Estimated by a model fitted to DFT

Compound & Space group & Case & Method & Result \\
\hline
monoclinic HfO2 & P21/c & Al_Hf-K_i pair & surrogate HSE06 & binding energy when E_F lies at the host's own trapped hole's level 0.47 eV \\
wurtzite GaN & - & Sr on the Ga site beside substitutional Li on the Ga sublattice & surrogate HSE06 & defect-pair binding energy for Li_Ga(0) + Sr_Ga(+1) → Li_Ga–Sr_Ga(+1) 1.86 eV \\